# Approximate values from a learned model (not simulated directly)

With ML-r²SCAN and r²SCAN+rVV10, we obtain for ZnBe$_{4}$Te$_{5}$ [R3m, #160] a high-frequency dielectric constant ε$_{∞}$ of 7.1.